Values estimated by a neural network for possibly hypothetical materials

[ML-r²SCAN] CuK₂AsO₄ (space group P1) (remark: without LO-TO splitting): highest optical phonon frequency at Γ = 844 cm-1
[ML-r²SCAN] TiLaCsO₄ (space group P4/nmm) (remark: without LO-TO splitting): highest optical phonon frequency at Γ = 789 cm-1
[ML-r²SCAN] ScLiP₂O₇ (space group P2₁) (remark: without LO-TO splitting): highest optical phonon frequency at Γ = 1219 cm-1
[ML-r²SCAN] Fe₁₂Tb₂P₇ (space group P6̄) (remark: without LO-TO splitting): highest optical phonon frequency at Γ = 435 cm-1